Surrogate-model predictions

ML-estimated HSE06 predicts that Al on C's site next to Mg on Si's site in 3C-SiC in F-43m has a binding energy of the complex (energy cost of separating the pair) for n-type limit, EF = Ec of -0.27 eV.
ML-HSE06 gives a Mn substitutional on Ga adjacent to an interstitial Cl atom in gallium mononitride a binding energy of the complex (energy cost of separating the pair) for neutral defects of 2.13 eV.